Surrogate-model predictions for materials that may not exist (not simulated directly):

interface between La$_{0.8}$Hf$_{0.2}$O$_{0.97}$N$_{0.42}$ and ML MoTe$_2$
functional: ML-r²SCAN with hybrid band edges
remark: a learned potential made the glass; this method failed a lab check
electron barrier height: 2.33 eV

interface between La$_{0.8}$Ti$_{0.2}$O$_{1.6}$ and ML WSe$_2$
functional: ML-r²SCAN with hybrid band edges
remark: a learned potential made the glass; this method failed a lab check
electron barrier height: 2.97 eV

interface between Zn$_{0.8}$Ta$_{0.2}$O$_{1.9}$ and ML WSe$_2$
functional: ML-r²SCAN with hybrid band edges
remark: a learned potential made the glass; this method failed a lab check
electron barrier height: 0.40 eV

interface between Ga$_{0.6}$La$_{0.4}$O$_{1.5}$ and ML MoS$_2$
functional: ML-r²SCAN with hybrid band edges
remark: a learned potential made the glass; this method failed a lab check
electron barrier height: 2.28 eV

amorphous B0.7Ga0.3O1.09N0.27 on GaN
functional: ML-r²SCAN with hybrid band edges
remark: a learned potential made the glass; this method failed a lab check
electron barrier height: 2.98 eV

interface between B$_2$O$_3$ and SiGe
functional: ML-r²SCAN with hybrid band edges
remark: a learned potential made the glass; this method failed a lab check
electron barrier height: 4.17 eV

interface between Ta$_{0.7}$B$_{0.3}$O$_{2.2}$ and GaN
functional: ML-r²SCAN with hybrid band edges
remark: a learned potential made the glass; this method failed a lab check
electron barrier height: 1.44 eV

interface between Y$_{0.7}$B$_{0.3}$O$_{1.5}$ and Si
functional: ML-r²SCAN with hybrid band edges
remark: a learned potential made the glass; this method failed a lab check
electron barrier height: 2.07 eV

interface between Lu$_{0.6}$La$_{0.4}$O$_{1.5}$ and 4H-SiC
functional: ML-r²SCAN with hybrid band edges
remark: a learned potential made the glass; this method failed a lab check
electron barrier height: 0.06 eV

interface between Se$_{0.4}$Si$_{0.6}$O$_2$ and 4H-SiC
functional: ML-r²SCAN with hybrid band edges
remark: a learned potential made the glass; this method failed a lab check
electron barrier height: 2.16 eV

interface between Dy$_{0.8}$Mg$_{0.2}$O$_{1.4}$ and 4H-SiC
functional: ML-r²SCAN with hybrid band edges
remark: a learned potential made the glass; this method failed a lab check; 4f levels left out
electron barrier height: -0.15 eV

interface between PTaO$_4$ and Ge
functional: ML-r²SCAN with hybrid band edges
remark: a learned potential made the glass; this method failed a lab check
electron barrier height: 2.16 eV

interface between AlN$_{0.14}$O$_{1.29}$ and Ge$_7$Sn
functional: ML-r²SCAN with hybrid band edges
remark: a learned potential made the glass; this method failed a lab check
electron barrier height: 2.95 eV

amorphous HoPO3 on GaN
functional: ML-r²SCAN with hybrid band edges
remark: a learned potential made the glass; this method failed a lab check; 4f levels left out
electron barrier height: 3.25 eV

interface between Hf$_{0.1}$Zr$_{0.9}$O$_2$ and GaN
functional: ML-r²SCAN with hybrid band edges
remark: a learned potential made the glass; this method failed a lab check
electron barrier height: 1.33 eV

interface between Al$_{0.5}$Sn$_{0.5}$O$_{1.5}$N$_{0.17}$ and ML MoS$_2$
functional: ML-r²SCAN with hybrid band edges
remark: a learned potential made the glass; this method failed a lab check
electron barrier height: -0.10 eV